Surrogate-model predictions

1. antiferrodistortive strontium titanium trioxide, pair made of an O vacancy and a C-on-O substitution (V_O–C_O): surrogate HSE06 pairing energy (C_O′′ + V_O^•• → (C_O–V_O)^×, isolated defects minus complex) 0.27 eV
2. wurtzite beryllium monoxide, Hf_i migration, +1 charge state: surrogate r²SCAN migration barrier 2.04 eV
3. theta-Al2O3 [C2/m], N on O's site next to Sr on Al's site: ML-estimated HSE06 pairing energy (N_O′ + Sr_Al′ → (N_O–Sr_Al)′′, isolated defects minus complex) -1.01 eV
4. C [Fd-3m], interstitial Be next to interstitial Li: ML-predicted HSE06 (remark: shallow levels aren't counted) (2+/1+) thermodynamic transition level above the valence band edge 1.61 eV
5. bixbyite diindium trioxide, H_i migration, +1 charge state: surrogate r²SCAN migration barrier 0.96 eV
6. cubic ceric oxide, pair made of interstitial F and a Be-on-Ce substitution (F_i–Be_Ce): surrogate HSE06 (remark: shallow levels aren't counted) (1-/3-) thermodynamic transition level above the valence band edge 1.79 eV
7. quartz (silicon(IV) oxide) [No. 154], pair made of an I-on-O substitution and a F-on-O substitution (I_O–F_O): estimated HSE06 pairing energy (F_O′ + I_O^• → (F_O–I_O)^×, isolated defects minus complex) 2.4 eV
8. wurtzite AlN [P63mc], Sn on Al's site next to interstitial Mn: ML-predicted HSE06 (remark: shallow levels aren't counted) (1-/2-) thermodynamic transition level above the valence band edge 5.6 eV
9. cadmium(II) telluride (CdTe), pair made of interstitial Cl and a Nb-on-Cd substitution (Cl_i–Nb_Cd): ML-HSE06 pairing energy (Nb_Cd^• + Cl_i^• → (Nb_Cd–Cl_i)^••, isolated defects minus complex) 0.04 eV
10. wurtzite GaN [P63mc], Ca on Ga's site next to Sr on Ga's site: ML-HSE06 pairing energy (Ca_Ga′ + Sr_Ga^× → (Ca_Ga–Sr_Ga)′, isolated defects minus complex) 0.18 eV
11. boron nitride (BN) [No. 216], pair made of a N self-interstitial and a P-on-B substitution (N_i–P_B): ML-HSE06 pairing energy (P_B^× + N_i′ → (P_B–N_i)′, isolated defects minus complex) 2.28 eV
12. wurtzite ZnO [P63mc], Ti on Zn's site next to interstitial H: estimated HSE06 (remark: shallow levels aren't counted) (2+/1+) thermodynamic transition level above the valence band edge 2.29 eV